## YLaAu (P-62m)
ML-r2SCAN meta-GGA results
Q_LSP (−ε′/ε″) at 633 nm: 0.32

## Sc2CN (P42/mmc)
ML-r2SCAN meta-GGA results
Q_LSP (−ε′/ε″) at 633 nm: 0.09

## Na₃SnBi₂ (P4/mmm, No. 123)
ML-r2SCAN+rVV10 results
Q_LSP (−ε′/ε″) at 633 nm: 3.05

## Ca₃CoPd₂₈Pt₁₅ (Amm2, No. 38)
ML-r2SCAN+rVV10 results
Q_LSP (−ε′/ε″) at 633 nm: 0.66

## Nb₅W₄Mo (P4/mmm, No. 123)
ML-r2SCAN meta-GGA results
Q_LSP (−ε′/ε″) at 633 nm: 0.19

## NdSc₃Al₄CuPb (P6₃/mmc, No. 194)
ML-r2SCAN meta-GGA results
Q_LSP (−ε′/ε″) at 633 nm: 0.06

## MnMoAl₂ (Fm-3m, No. 225)
ML-r2SCAN meta-GGA results
Q_LSP (−ε′/ε″) at 633 nm: 0.09

## CaAg₁₁ (P6/mmm, No. 191)
ML-r2SCAN meta-GGA results
Q_LSP (−ε′/ε″) at 633 nm: 3.69

## Zn₂Si₂Ge₃Au₁₄ (P-3m1, No. 164)
ML-r2SCAN meta-GGA results
Q_LSP (−ε′/ε″) at 633 nm: 0.83

## Hf2NbRh3 (P-3m1)
ML-r2SCAN meta-GGA results
Q_LSP (−ε′/ε″) at 633 nm: 0.22

## MnPd₆Tl (I4mm, No. 107)
ML-r2SCAN meta-GGA results
Q_LSP (−ε′/ε″) at 633 nm: 0.33

## Na₄SiB₂ (P-6m2, No. 187)
ML-r2SCAN meta-GGA results
Q_LSP (−ε′/ε″) at 633 nm: 1.38

## YMgRhIr (P-6m2, No. 187)
ML-r2SCAN meta-GGA results
Q_LSP (−ε′/ε″) at 633 nm: 0.25

## Y₃Mg₃Ir (Fd-3m, No. 227)
ML-r2SCAN meta-GGA results
Q_LSP (−ε′/ε″) at 633 nm: 0.41

## Sr₂Ca₃Cu₅Pt₁₀ (P4₂/m, No. 84)
ML-r2SCAN meta-GGA results
Q_LSP (−ε′/ε″) at 633 nm: 0.21

## Sr2YNi7B2 (P312)
ML-r2SCAN meta-GGA results
Q_LSP (−ε′/ε″) at 633 nm: 0.21

## Pd₃Sc₂As₂ (C2/m, No. 12)
ML-r2SCAN meta-GGA results
Q_LSP (−ε′/ε″) at 633 nm: 0.00

## CaPd₅Ge₂ (I4/mmm, No. 139)
ML-r2SCAN meta-GGA results
Q_LSP (−ε′/ε″) at 633 nm: 0.13

## PdTa₅Au₂ (Cm, No. 8)
ML-r2SCAN meta-GGA results
Q_LSP (−ε′/ε″) at 633 nm: 0.11

## NAu₅Ga (P4/mmm, No. 123)
ML-r2SCAN meta-GGA results
Q_LSP (−ε′/ε″) at 633 nm: 0.47

## Sr₂Zn₃Co₄ (Cmce, No. 64)
ML-r2SCAN meta-GGA results
Q_LSP (−ε′/ε″) at 633 nm: 0.20

## NaSnOs5Rh5Au6 (P63/mcm)
ML-r2SCAN meta-GGA results
Q_LSP (−ε′/ε″) at 633 nm: 0.19

## Sc5Rh6Zn (Immm)
ML-r2SCAN meta-GGA results
Q_LSP (−ε′/ε″) at 633 nm: 0.39

## InCd₂ (P6/mmm, No. 191)
ML-r2SCAN+rVV10 results
Q_LSP (−ε′/ε″) at 633 nm: 1.79

## ScPd₂Zn (F-43m, No. 216)
ML-r2SCAN meta-GGA results
Q_LSP (−ε′/ε″) at 633 nm: 0.44

## YScNb₁₀ (Pmmm, No. 47)
ML-r2SCAN meta-GGA results
Q_LSP (−ε′/ε″) at 633 nm: 0.23

## V₂PdPt (Cmmm, No. 65)
ML-r2SCAN meta-GGA results
Q_LSP (−ε′/ε″) at 633 nm: 0.03

## SrMgAu₁₀ (Pmma, No. 51)
ML-r2SCAN meta-GGA results
Q_LSP (−ε′/ε″) at 633 nm: 1.00

## Nb₃MoTe₂ (P4mm, No. 99)
ML-r2SCAN+rVV10 results
Q_LSP (−ε′/ε″) at 633 nm: 0.00

## MgGaPt₄Rh₂ (P-3m1, No. 164)
ML-r2SCAN meta-GGA results
Q_LSP (−ε′/ε″) at 633 nm: 0.43

## Ba₂RuPdNi (P4/mmm, No. 123)
ML-r2SCAN meta-GGA results
Q_LSP (−ε′/ε″) at 633 nm: 0.05

## SrCa₅Ag₄ (P4/mmm, No. 123)
ML-r2SCAN meta-GGA results
Q_LSP (−ε′/ε″) at 633 nm: 1.25